Estimated by a model fitted to DFT

compound & theory & work of separation W_sep [J/m²] \\
\hline
Ccce AuSn4(001) covered by P63/mmc AuSn(0001) & ML-predicted r2SCAN+rVV10 & 1.57 \\
Fd-3m LaPt2(110) covered by P-6m2 LiPd(0001) & ML-predicted r2SCAN+rVV10 & 2.65 \\